Estimated by a model fitted to DFT

Q: What does ML-estimated r2SCAN+rVV10 give for I4/mmm Mn2Au(001) on P42/nmc HfO2(001) (remark: this method failed a lab check: work of separation)?
A: The W_sep is 1.56 J/m^2.

Q: What does ML-estimated r2SCAN+rVV10 give for a cubic TaN(100)/tetragonal TiH₂(112) junction?
A: The W_sep is 2.67 J/m^2.

Q: What does ML-estimated r2SCAN+rVV10 give for a cubic Mg₂Si(110)/orthorhombic Ba₅Sb₄(201) junction?
A: The W_sep is 1.07 J/m^2.

Q: What does ML-estimated r2SCAN+rVV10 give for a cubic CdSe(110)/cubic pyrochlore Ca₂Ta₂O₇(110) junction?
A: The W_sep is 0.4 J/m^2.